Estimates from a network trained on simulations

| Formula | Functional | Remark | Valence-band edge of the film above that of the substrate [eV] |
|---|---|---|---|
| cubic Ge(111) on an orthorhombic K$_2$PtS$_2$(013) substrate, fit 2 | ML-r2SCAN+rVV10 with HSE06 band edges | - | 1.5 |
| P-31m SrSb2O6(10-11) on C2/c Nb2O5(111) | ML-r2SCAN+rVV10 with HSE06 band edges | - | -0.6 |
| hexagonal WS$_2$(0001) on a rock-salt NaH(100) substrate | ML-r2SCAN+rVV10 with HSE06 band edges | - | -0.2 |
| orthorhombic Ca$_2$Sn(001) on a cubic SiGe(110) substrate | ML-r2SCAN+rVV10 with HSE06 band edges | - | 0.3 |
| cubic PrN(100) on a pyroxene-type BiGaO$_3$(001) substrate | ML-r2SCAN+rVV10 with HSE06 band edges | 4f levels left out | 1.9 |
| cubic KBr(110) on a tetragonal Sr$_2$TiO$_4$(001) substrate | ML-r2SCAN+rVV10 with HSE06 band edges | - | -1.3 |
| P21/c ZnAs2(100) on P63/mmc K3Sb(10-10) | ML-r2SCAN+rVV10 with HSE06 band edges | - | -0.1 |
| tetragonal Ba$_4$Sb$_2$O(001) on a tetragonal Cu$_2$ZnSnSe$_4$(100) substrate | ML-r2SCAN+rVV10 with HSE06 band edges | - | 0.6 |
| K₂PtCl₆(110) on a trigonal SiO₂(101̄0) substrate, coincidence cell 3 | ML-r2SCAN+rVV10 with HSE06 band edges | - | 1.6 |
| Fm-3m SrSe(100) on I4/mmm SrO2(001) | ML-r2SCAN+rVV10 with HSE06 band edges | - | 1.5 |
| orthorhombic InVO$_4$(011) on a tetragonal CuGaS$_2$(110) substrate | ML-r2SCAN+rVV10 with HSE06 band edges | - | -2.8 |
| antiperovskite Na$_3$OCl(100) on a tetragonal Si$_3$Ge(112) [diamond structure (110)] substrate | ML-r2SCAN+rVV10 with HSE06 band edges | - | -2.7 |
| cubic YN(100) on a tetragonal La$_2$O$_2$Te(103) substrate | ML-r2SCAN+rVV10 with HSE06 band edges | - | 0.0 |
| monoclinic HfSe$_3$(001) on an orthorhombic Ca$_2$Ge(001) substrate, fit 2 | ML-r2SCAN+rVV10 with HSE06 band edges | - | -0.7 |
| P-3m1 MgO2H2(0001) on I4/mcm SrS2(112), fit 3 | ML-r2SCAN+rVV10 with HSE06 band edges | - | -3.4 |
| cubic KBr(100) on a K$_2$TeCl$_6$(111) (Fm$\bar{3}$m) substrate | ML-r2SCAN+rVV10 with HSE06 band edges | - | 0.1 |
| cubic LiCl(100) on a SiO$_2$(100) (P4$_1$2$_1$2) substrate, fit 3 | ML-r2SCAN+rVV10 with HSE06 band edges | - | 1.1 |
| tetragonal ThOS(001) on a cubic GaN(110) substrate | ML-r2SCAN+rVV10 with HSE06 band edges | - | 0.1 |
| mullite-type Bi$_2$Al$_4$O$_9$(010) on a trigonal Hf$_2$N$_2$S(01$\bar{1}$1) substrate | ML-r2SCAN+rVV10 with HSE06 band edges | - | -2.1 |
| rhombohedral Al$_2$O$_3$(0001) on a tetragonal GeO$_2$(100) substrate | ML-r2SCAN+rVV10 with HSE06 band edges | - | 2.3 |
| orthorhombic BaB$_2$Se$_6$(001) on a cubic CaSe(100) substrate | ML-r2SCAN+rVV10 with HSE06 band edges | - | -0.8 |
| monoclinic Li$_3$TaO$_4$(001) on a trigonal MgBr$_2$(0001) substrate | ML-r2SCAN+rVV10 with HSE06 band edges | - | 0.3 |
| Fd-3m Si(100) on Fd-3m Si(100), fit 4 | ML-r2SCAN+rVV10 with HSE06 band edges | - | 0.0 |
| I41/amd ZrSiO4(100) on Pm-3m SrTiO3(100) | ML-r2SCAN+rVV10 with HSE06 band edges | - | -0.9 |
| cubic Xe(100) on a tetragonal SrO$_2$(001) substrate, fit 2 | ML-r2SCAN+rVV10 with HSE06 band edges | - | -2.1 |
| hexagonal GdInO$_3$(10$\bar{1}$0) on a cubic La$_2$Hf$_2$O$_7$(110) substrate | ML-r2SCAN+rVV10 with HSE06 band edges | 4f levels left out | 0.2 |
| cubic MgSe(100) on a monoclinic LaTaO$_4$(100) substrate | ML-r2SCAN+rVV10 with HSE06 band edges | - | 2.9 |
| cubic ZnSe(110) on a rhombohedral CdCN$_2$(11$\bar{2}$0) substrate, fit 3 | ML-r2SCAN+rVV10 with HSE06 band edges | - | 0.5 |
| cubic Si(110) on a trigonal SrGeTeO$_6$(11$\bar{2}$0) substrate | ML-r2SCAN+rVV10 with HSE06 band edges | - | 3.7 |
| chalcopyrite AgInTe$_2$(001) on a SiO$_2$(001) (I$\bar{4}$2d) substrate | ML-r2SCAN+rVV10 with HSE06 band edges | - | 4.2 |
| hexagonal ScAl$_3$C$_3$(10$\bar{1}$4) on a tetragonal AgAlS$_2$(110) substrate | ML-r2SCAN+rVV10 with HSE06 band edges | - | 1.5 |
| K₂PtCl₆(100) on a MnPS₃(001) substrate | ML-r2SCAN+rVV10 with HSE06 band edges | - | 0.0 |